Estimates, from a fitted model

ML-estimated hardness [GPa]:
La6AlPPt6O25 is 8
Mn-Ir compound MnIr2 is 4.6
rhenium germanide Re0.91Ge0.09 is 11
chromium neodymium sulfide Cr2NdS4 is 4.7
Mo4PtC3 is 13
Cu0.03As1.94Te2.79S0.15 is 1.1
Bi-Pt-Co compound Bi2Pt0.99Co0.01 (Pa-3) is 4.4
Ga1.37Sb0.55Si0.08Ge0.92 is 4.3
AlAu3C2 is 4.1
Nb-Co compound Nb0.8Co2.2 is 8
Co2Al4HfCa2Si6 is 9